ML-r2SCAN+rVV10 gives the Ag2CdGeS4 (001) surface in Pnma an ionisation energy of 5.76 eV. ML-r²SCAN predicts that ZrCr2In4 in I4/mmm has a plasma frequency ωp of 2.41 eV.